a-SiCN (atomic ratio Si:C:N = 49:40:11, mass density 2.467 g cm⁻³) / ML-r2SCAN meta-GGA (remark: a learned potential made the glass) / static dielectric constant 11.3
La2ZnHf2O8 [Ibca] / ML-r2SCAN meta-GGA / electron effective mass 0.66 electron masses